Surrogate-model predictions

Ba<sub>5</sub>Nb<sub>4</sub>O<sub>15</sub>(0001)/InGaO<sub>3</sub>(0001) junction | ML-predicted r2SCAN+rVV10 | work of separation per unit area 0.63 J/m^2
Be(10-11)/V<sub>3</sub>Si(100) junction | ML-predicted r2SCAN+rVV10 | work of separation per unit area 3.49 J/m^2